Throughout this document, values are a machine-learned model's estimates of what the named functional would produce, not calculations or measurements. Some random noise has been added.

For the segregation energy (negative when the best interface site is more stable than a site inside the semiconductor) of the Tm0.7Al0.3O0.91N0.39/SiGe3 (001) interface with one Co atom in an interstitial position (remark: an idealized interface; a learned potential made the glass), ML-r²SCAN yields -1.92 eV.
[ML-r²SCAN] The interfacial segregation energy (energy at the preferred interface site, taking the semiconductor interior as zero) for As substituting for Si at the plane of contact between Hf2Au and Si (110) (remark: an idealized interface) is -1.2 eV.
The ML-HSE number for the binding energy of the complex (neutral pair from neutral constituents, positive if bound) of a Pt–Be defect pair (Pt(i)–Be(Si)) in diamond cubic Si is 1.74 eV.
Estimated relaxed interfacial work of separation for a layer of Ir (111) on a substrate of Al-terminated Ti3AlC2 (0001) with a sheet density of 7.0e14 Zr atoms per cm² sandwiched between them (remark: not checked against measurements) (ML-r²SCAN): 2.60 J m⁻².
Our ML-r²SCAN estimate of the interface segregation energy (referenced to the dopant inside the semiconductor, negative if the best interface site attracts it) for one O atom in an interstitial position at the interface of Rh on Ge (110) (remark: an idealized interface) is -0.41 eV.
Question: For a single P atom replacing Si in the interfacial region of Er/Si (001) (remark: an idealized interface), what is the segregation energy per atom (most stable interface position minus a position inside the semiconductor) in ML-r²SCAN? Answer: -2.1 eV.
Question: For TiN (110) coated with W (110), with N at 11.9 atoms per nm² at the boundary (remark: this method has passed no lab check, and failed one on pairs that react), what is the relaxed separation work in ML-r2SCAN+rVV10? Answer: 2.9 J m⁻².
Our ML-r²SCAN estimate of the energy of segregation (dopant at the optimal interface site minus dopant in the semiconductor) for interstitial Co at the interface of Si (001) with an overlayer of PdAs2 (remark: an idealized interface) is -1.74 eV.
Method: ML-HSE; property: binding energy (positive if they attract) (between neutral defects); structure: the V_Ti-Pd_i associate in rutile (titania); value: 7.1 eV.
With the ML-r2SCAN+rVV10 functional, the work of separation (relaxed separated slabs minus the joined interface, per unit area, with the impurity on its preferred side) for Cu (111) in contact with ZrO2-terminated BaZrO3 (001) across an interface containing 1.0e15 atoms/cm² of F (remark: this method failed a lab check: a work of adhesion's change between two substrates) works out to 1.5 J m⁻².
What does ML-HSE give for the association energy (> 0 is attractive) for neutral pair from neutral constituents of Se on Si's site next to interstitial Na in diamond cubic Si (Fd-3m)? about 0.5 eV.
Evaluating the pair stabilization energy (energy saved by combining two neutral defects into a neutral complex) for Zr occupying one W site directly beside a single Se vacancy in monolayer WSe2 with ML-HSE gives 0.7 eV.
The value we adopt for the ML-r²SCAN relaxed separation work of a film of Cu (111) on MgB2 (10-11) with 3.0 atoms/nm² of B at the interface (remark: not checked against measurements) is 2.6 J m⁻².
